## FeSr2 intermetallic (I4/mcm), v_Fe migration, path: the easiest
ML-r2SCAN on a learned potential's paths results
diffusion barrier: 0.94 eV

## Sr3CaMnTi3O12 (Pma2)
ML-r2SCAN+U results
conduction-band effective mass: 0.59 mₑ

## amorphous In-Te-O (cation ratio In:Te = 86:14)
ML-DFT (r2SCAN) results
remark: a learned potential made the glass
static relative permittivity ε_r: 16.7

## silver lutetium chromium oxide AgLuCr2O8 (I-4m2), v_Ag migration, ion charge: 1, path: the easiest
ML-r2SCAN on a learned potential's paths results
diffusion barrier: 1.53 eV

## RaSrLaAsO6 (P212121)
ML-DFT (r2SCAN) results
directionally averaged lattice thermal conductivity κ_l at 300 K for a monoisotopic composition (Peierls–Boltzmann equation, r2SCAN): 1.59 W/m·K

## a-SiO2/a-HfO2 (oxide layer: 50% Eu + 50% Th)
ML-DFT (r2SCAN) results
remark: a learned potential made the glass; this method failed a lab check; the HfO2 is largely crystalline
threshold-voltage change (ΔV_TH): -0.410 V

## NaAgSnBr6 (P312)
ML-r2SCAN+rVV10 results
hole effective mass: 2.79 mₑ

## BaLa2S4 (Pnma), neutral S vacancy, S-rich
ML-r2SCAN+rVV10 results
E_form: 4.64 eV